ML estimates for materials that may not exist.

- P2/c InTaO4 (010) with a Pmc2_1 InGaN2 (010) [wurtzite (10-10)] overlayer: ML-r2SCAN+rVV10 with HSE06 band edges barrier height for holes going from the film to the substrate 2.17 eV
- Fm-3m LaP (100) with a F-43m ZrCoBi (110) overlayer, fit 2: ML-r2SCAN+rVV10 with HSE06 band edges barrier height for holes going from the film to the substrate -0.08 eV
- R-3c Al2O3 (01-12) with a Fm-3m NaF (100) overlayer: ML-r2SCAN+rVV10 with HSE06 band edges barrier height for holes going from the film to the substrate -2.99 eV
- P4/n SrBr2(001) on I4mm BaSrTi2O6(110) [perovskite (100)]: ML-r2SCAN+rVV10 with HSE06 band edges barrier height for holes going from the film to the substrate 0.90 eV
- P6_3mc GaN (11-20) with a P-43m Cu3VS4 (110) overlayer: ML-r2SCAN+rVV10 with HSE06 band edges barrier height for holes going from the film to the substrate 0.89 eV
- P-43m Cu3NbSe4 (110) with a P-3m1 Hf2N2S (0001) overlayer: ML-r2SCAN+rVV10 with HSE06 band edges barrier height for holes going from the film to the substrate -0.44 eV
- Pnma YF3(101) on F-43m AlP(111)A: ML-r2SCAN+rVV10 with HSE06 band edges barrier height for holes going from the film to the substrate -6.15 eV
- P21/m Zn3Mo2O9(001) on Pm-3m BaZrO3(110): ML-r2SCAN+rVV10 with HSE06 band edges barrier height for holes going from the film to the substrate -0.23 eV
- P6_3mc PbI2 (0001) [4H polytype] with a F-43m GaP (111)B overlayer: ML-r2SCAN+rVV10 with HSE06 band edges barrier height for holes going from the film to the substrate 1.99 eV
- F-43m CdS (110) with a Fddd Sc2Te3 (001) overlayer: ML-r2SCAN+rVV10 with HSE06 band edges barrier height for holes going from the film to the substrate 1.83 eV
- Cmcm Gd3NbO7 (010) with a P-4m2 AlInP2 (100) [zincblende (110)] overlayer: ML-r2SCAN+rVV10 with HSE06 band edges (remark: 4f levels left out) barrier height for holes going from the film to the substrate 1.65 eV
- C2/c Ta2O5(110) on Fm-3m SnF3(110), fit 2: ML-r2SCAN+rVV10 with HSE06 band edges barrier height for holes going from the film to the substrate -0.54 eV
- F-43m InP (110) with a F-43m YPtSb (100) overlayer, fit 2: ML-r2SCAN+rVV10 with HSE06 band edges barrier height for holes going from the film to the substrate 1.34 eV
- P4bm Ba2TiSi2O8 (100) with a Fm-3m BaO (100) overlayer: ML-r2SCAN+rVV10 with HSE06 band edges barrier height for holes going from the film to the substrate 2.43 eV
- Fm-3m MgO(100) on P-3m1 CaMg2Sb2(10-11): ML-r2SCAN+rVV10 with HSE06 band edges barrier height for holes going from the film to the substrate -3.46 eV
- I4/mmm K2HgO2 (110) with a Fm-3m CaTe (100) overlayer: ML-r2SCAN+rVV10 with HSE06 band edges barrier height for holes going from the film to the substrate 2.36 eV